{"compound": "Ce(111)/B-terminated CuAl2-structured W2B(001) interface", "method": "ML-r²SCAN+rVV10", "remark": "this method failed a lab check", "work of interfacial separation per unit area [J m-2]": 3.69}